Neural-network predictions

At the ML model of a dielectric-dependent hybrid + spin-orbit coupling level, the interface of β-AlxIn1−xGaO3 (x = 0.5) with β-(AlxGa1−x)2O3 (x = 0.375), (010) orientation, at the in-plane lattice constant of β-Al0.25Ga1.75O3 (remark: this method failed a lab check) shows an Ec(β-Al0.75Ga1.25O3) - Ec(β-Al0.5In0.5GaO3) of 0.94 eV.
At the ML model of a dielectric-dependent hybrid + spin-orbit coupling level, the interface of SrxPb1−xSnO3 (x = 0.5) with SrSnO3, (001) orientation, at the in-plane lattice constant of LaScO3 (remark: this method failed a lab check) shows an Ec(SrSnO3) - Ec(Sr0.5Pb0.5SnO3) of -0.13 eV.